Machine-learning estimates, not calculations

beta-Ga2O3 (C2/m), Al on Ga's site next to Re on Ga's site
functional: ML-estimated DFT-HSE06
pair binding energy (Al_Ga^0 + Re_Ga^0 ⇌ (Al_Ga-Re_Ga)^0, energy cost of separating the pair): -0.02 eV

Si, iron–manganese complex (Fe_i–Mn_i)
functional: ML-estimated DFT-HSE06
pair binding energy (E_F at the CBM, energy cost of separating the pair): 0.57 eV